# A fitted model's guesses

| Crystal | Symmetry | Method | Remark | top zone-centre optical mode [1/cm] |
|---|---|---|---|---|
| Gd2 O5 Zr1 | Pnma, orthorhombic | ML-r2SCAN+U | without LO-TO splitting | 715 |
| Ca2 Mo1 O6 Zr1 | P1̄, triclinic | ML-r2SCAN+U | without LO-TO splitting | 780 |
| Ag1 Fe2 K1 O4 | P3, trigonal | ML-r2SCANh | without LO-TO splitting | 764 |
| B1 Cu2 In1 S4 | I4̄, tetragonal | ML-r²SCAN | without LO-TO splitting | 591 |
| O5 Ta1 V1 | Pnma, orthorhombic | ML-HSE | without LO-TO splitting | 1092 |
| SrSnB12 | Fm-3m | ML-HSEsol | without LO-TO splitting | 1177 |
| Ca1 Cl1 H1 | P4/nmm, tetragonal | ML-r²SCAN | without LO-TO splitting | 1043 |
| Cu6 Ga3 La1 Y2 | R3̄m, rhombohedral | ML-r²SCAN | without LO-TO splitting | 232 |
| C₄H₆ClN₃Zn | I4̄2d, tetragonal | ML-r2SCAN+rVV10 | without LO-TO splitting | 3219 |
| Ba4 Ge1 Te5 | I4, tetragonal | ML-r2SCAN+rVV10 | without LO-TO splitting | 133 |
| Br6 Rb2 Sn1 | Fm3̄m, cubic | ML-r2SCAN+rVV10 | without LO-TO splitting | 219 |
| Fe1 O6 Sc1 Zn3 | R3m, rhombohedral | ML-r²SCAN | without LO-TO splitting | 647 |
| K2CdBr4 | Pnma | ML-r2SCAN+rVV10 | without LO-TO splitting | 198 |
| Na2PbTeO6 | Pnn2 | ML-r²SCAN | without LO-TO splitting | 724 |
| Cs6SnGeSe6 | C2/m | ML-r²SCAN | without LO-TO splitting | 264 |
| Al1 Na1 O2 | R3̄m, rhombohedral | ML-r²SCAN | without LO-TO splitting | 693 |
| NaIrBr3 | P21/m | ML-r2SCAN+rVV10 | without LO-TO splitting | 245 |
| Cu20 Fe12 Ga8 O35 Te5 | P1̄, triclinic | ML-r²SCAN | without LO-TO splitting | 702 |
| Au1 In3 Li2 Pt2 Ti3 | I4̄m2, tetragonal | ML-HSEsol | without LO-TO splitting | 419 |
| B2 S6 Se1 | P2, monoclinic | ML-r2SCAN+rVV10 | without LO-TO splitting | 919 |
| LiGaTe2 | Pna21 | ML-r2SCAN+rVV10 | without LO-TO splitting | 321 |
| In1 Li1 Mo2 O8 | C2/c, monoclinic | ML-r²SCAN | without LO-TO splitting | 909 |
| As4 Mg1 Zn1 | P222₁, orthorhombic | ML-r2SCAN+rVV10 | without LO-TO splitting | 307 |
| Cd2 Cl1 F3 K6 O7 | P4̄m2, tetragonal | ML-r²SCAN | without LO-TO splitting | 955 |
| Ba2 F8 Sr1 | C2/m, monoclinic | ML-r²SCAN | without LO-TO splitting | 400 |
| Ba5 Mn4 O21 Y8 | I4/m, tetragonal | ML-r2SCAN+U | without LO-TO splitting | 595 |
| Ba1 F1 H3 Mg1 | Cmcm, orthorhombic | ML-r²SCAN | without LO-TO splitting | 1252 |
| ZnAl2OSe3 | P1 | ML-r2SCAN+rVV10 | without LO-TO splitting | 656 |
| Lu3 S7 Ta1 | P1̄, triclinic | ML-r²SCAN | without LO-TO splitting | 381 |
| Na3Sr2PaO6 | C2/m | ML-r²SCAN | without LO-TO splitting | 581 |
| Al1 Ga1 Na2 O4 | P3̄m1, trigonal | ML-r²SCAN | without LO-TO splitting | 700 |
| Cs3 Fe1 S3 | Cmce, orthorhombic | ML-r2SCAN+rVV10 | without LO-TO splitting | 366 |